glassy Si$_{0.56}$Sr$_{0.23}$B$_{0.21}$O$_{1.665}$ | ML-DFT (r2SCAN) (remark: a learned potential made the glass) | static dielectric constant ε$_0$: 6.2
amorphous hafnium scandium niobium zirconium oxide (Sc/(Hf+Sc+Nb+Zr) = 0.27, Nb/(Hf+Sc+Nb+Zr) = 0.16, Zr/(Hf+Sc+Nb+Zr) = 0.11) | ML-DFT (r2SCAN) (remark: a learned potential made the glass) | static dielectric constant ε$_0$: 21
glassy Al$_{0.64}$Ge$_{0.17}$Si$_{0.1}$Sn$_{0.09}$O$_{1.68}$ | ML-DFT (r2SCAN) (remark: a learned potential made the glass) | static dielectric constant ε$_0$: 9
glassy Al$_{0.37}$Bi$_{0.35}$B$_{0.28}$O$_x$N$_y$ (N/(N+O) = 0.5) | ML-DFT (r2SCAN) (remark: a learned potential made the glass) | static dielectric constant ε$_0$: 14
amorphous Si83Sr11Al6 oxide | ML-DFT (r2SCAN) (remark: a learned potential made the glass) | static dielectric constant ε$_0$: 5.1
amorphous Ga31Ag12Se57 | ML-DFT (r2SCAN) (remark: a learned potential made the glass) | static dielectric constant ε$_0$: 13
glassy S$_5$Sb$_{39}$Se$_{40}$Si$_{16}$ | ML-DFT (r2SCAN) (remark: a learned potential made the glass) | static dielectric constant ε$_0$: 17
glassy Si$_{0.64}$Al$_{0.36}$O$_x$N$_y$ (N/(N+O) = 0.57) | ML-DFT (r2SCAN) (remark: a learned potential made the glass) | static dielectric constant ε$_0$: 8
glassy Ti$_{0.57}$Zr$_{0.29}$La$_{0.14}$O$_{1.93}$ | ML-DFT (r2SCAN) (remark: a learned potential made the glass) | static dielectric constant ε$_0$: 27
glassy S$_{11}$Se$_{28}$Ta$_{15}$Te$_{46}$ | ML-DFT (r2SCAN) (remark: a learned potential made the glass) | static dielectric constant ε$_0$: 22
glassy Al$_{53}$C$_{42}$N$_5$ (density 2.428 g/cm³) | ML-DFT (r2SCAN) (remark: a learned potential made the glass) | static dielectric constant ε$_0$: 13
glassy Zn$_{0.71}$Al$_{0.29}$O$_{1.145}$ | ML-DFT (r2SCAN) (remark: a learned potential made the glass) | static dielectric constant ε$_0$: 11
amorphous Mg78Si16B6 oxynitride with 44% N | ML-DFT (r2SCAN) (remark: a learned potential made the glass) | static dielectric constant ε$_0$: 10
glassy In$_{25}$S$_{32}$Se$_{43}$ | ML-DFT (r2SCAN) (remark: a learned potential made the glass) | static dielectric constant ε$_0$: 15
glassy Al$_{0.41}$Hf$_{0.38}$Si$_{0.21}$O$_x$N$_y$ (N/(N+O) = 0.54) | ML-DFT (r2SCAN) (remark: a learned potential made the glass) | static dielectric constant ε$_0$: 14
glassy Hf$_{0.71}$Ti$_{0.16}$Si$_{0.13}$O$_2$ | ML-DFT (r2SCAN) (remark: a learned potential made the glass) | static dielectric constant ε$_0$: 17